Rough figures, taken from calculations and perturbed at random

A pair made of a substitutional F impurity at the O site and a substitutional Nb impurity at the Hf site (F$_\text{O}$–Nb$_\text{Hf}$) in monoclinic hafnium(IV) oxide [P2$_1$/c, #14] was studied in approximate HSE06 hybrid DFT, where its transition level above valence band (+2/+1) equals 3.51 eV.